# Values estimated by a neural network

Pd3In2P (Cmcm, orthorhombic) by ML-r2SCAN meta-GGA => bulk modulus K 121 GPa
a-Zr0.7Y0.3O1.85 by ML-r²SCAN+rVV10 (remark: a learned potential made the glass) => ρ 5.43 g/cc